# Neural-network predictions for possibly hypothetical materials (not simulated directly)

formula  method  remark  barrier height for electrons going from GaAs0.1875Sb0.8125 to GaSb [eV]
GaSb0.8125As0.1875/GaSb heterojunction on GaP(110)  ML-HSE06 with spin–orbit coupling  this method failed a lab check  0.03